Values estimated by a neural network for known or invented materials (not first-principles results):

Task: estimate the ML-r2SCAN+rVV10 result for P63/mmc LaSeF(0001) on a C2/m Nb2Se(100) substrate (remark: this method failed a lab check).
Answer: work of separation 0.91 J/m²

Q: What does ML-r2SCAN give for a single sulfur impurity atom in molybdenum (Mo)?
A: The heat of solution from its element is 1.24 eV.